Estimates for ideal, clean interfaces

Nb$_{3}$Al$_{2}$C (110) [P4$_{1}$32] on top of Co$_{2}$FeSi (110) [Fm-3m]
functional: ML-estimated r²SCAN+rVV10
ideal work of separation: 4.3 J m⁻²

Ir$_{2}$P (100) [Fm-3m] on top of MnPt (001) [P4/mmm]
functional: ML-estimated r²SCAN+rVV10
ideal work of separation: 6.29 J m⁻²

P6/mmm YCo5(0001) on I4/mmm Pa(110)
functional: ML-estimated r²SCAN+rVV10
ideal work of separation: 5.01 J m⁻²

Im-3m Cs(100) on P6/mmm ZrB2(10-11)
functional: ML-estimated r²SCAN+rVV10
ideal work of separation: 0.83 J m⁻²

ZrSi (010) [Cmcm] on top of NaCl (110) [Fm-3m]
functional: ML-estimated r²SCAN+rVV10
remark: this method failed a lab check: work of separation
ideal work of separation: 0.46 J m⁻²

LaZn (110) [Pm-3m] on top of Sr (10-10) [P6$_{3}$/mmc]
functional: ML-estimated r²SCAN+rVV10
ideal work of separation: 1.08 J m⁻²

CuAu (101)–NaTaO$_{3}$ (001) interface
functional: ML-estimated r²SCAN+rVV10
remark: this method failed a lab check: a work of adhesion's change between two substrates
ideal work of separation: 0.7 J m⁻²

Th (110) [Fm-3m] on top of SrCO$_{3}$ (001) [Pnma]
functional: ML-estimated r²SCAN+rVV10
remark: this method failed a lab check: work of separation
ideal work of separation: 1.31 J m⁻²

Pb (001)–N-terminated Ti$_{3}$AlN (111) interface
functional: ML-estimated r²SCAN+rVV10
remark: this method has passed no lab check, and failed one on pairs that react
ideal work of separation: 1.18 J m⁻²

RuAl (110)–VN (110) interface
functional: ML-estimated r²SCAN+rVV10
remark: this method has passed no lab check, and failed one on pairs that react
ideal work of separation: 3.69 J m⁻²

Nb$_{3}$Pt (111) [Pm-3n] on top of Co$_{2}$B (110) [I4/mcm]
functional: ML-estimated r²SCAN+rVV10
ideal work of separation: 5.85 J m⁻²

Fd-3m ScNi2(110) on Fm-3m Ag(110)
functional: ML-estimated r²SCAN+rVV10
ideal work of separation: 3.22 J m⁻²

Mo$_{2}$C (010) [Pbcn] on top of Ru (10-11) [P6$_{3}$/mmc]
functional: ML-estimated r²SCAN+rVV10
ideal work of separation: 5.23 J m⁻²

W (100) [Im-3m] on top of Ac (110) [Fm-3m]
functional: ML-estimated r²SCAN+rVV10
ideal work of separation: 2.81 J m⁻²

RhSi (110) [P2$_{1}$3] on top of Pt$_{2}$Ge (10-10) [P-62m]
functional: ML-estimated r²SCAN+rVV10
ideal work of separation: 3.11 J m⁻²

NbPd$_{3}$ (112) [I4/mmm] on top of Ca$_{2}$Ga$_{2}$O$_{5}$ (010) [Ima2]
functional: ML-estimated r²SCAN+rVV10
remark: this method failed a lab check: work of separation
ideal work of separation: 2.31 J m⁻²

CrB (010) [Cmcm] on top of TiO$_{2}$ (110) [P4$_{2}$/mnm]
functional: ML-estimated r²SCAN+rVV10
remark: this method failed a lab check: work of separation
ideal work of separation: 2.19 J m⁻²

CoSn (10-10) [P6/mmm] on top of NiSi$_{2}$ (111) [Fm-3m]
functional: ML-estimated r²SCAN+rVV10
ideal work of separation: 2.44 J m⁻²

LaOF (101) [P4/nmm] on top of Cs$_{2}$Se$_{3}$ (110) [Cmc2$_{1}$]
functional: ML-estimated r²SCAN+rVV10
ideal work of separation: 0.39 J m⁻²

Zn (0001)–V-terminated VB$_{2}$ (0001) interface
functional: ML-estimated r²SCAN+rVV10
remark: this method has passed no lab check, and failed one on pairs that react
ideal work of separation: 3.52 J m⁻²

R-3m CuInO2(01-12) on F-43m GaSb(110)
functional: ML-estimated r²SCAN+rVV10
ideal work of separation: 0.95 J m⁻²

Fm-3m Ag(110) on Immm RbO(013)
functional: ML-estimated r²SCAN+rVV10
remark: this method failed a lab check: work of separation
ideal work of separation: 0.38 J m⁻²

Re (0001) [P6$_{3}$/mmc] on top of BeS (110) [F-43m]
functional: ML-estimated r²SCAN+rVV10
remark: this method failed a lab check: work of separation
ideal work of separation: 1.61 J m⁻²

SrTiO$_{3}$ (110) [Pm-3m] on top of AgScO$_{2}$ (0001) [R-3m]
functional: ML-estimated r²SCAN+rVV10
ideal work of separation: 0.97 J m⁻²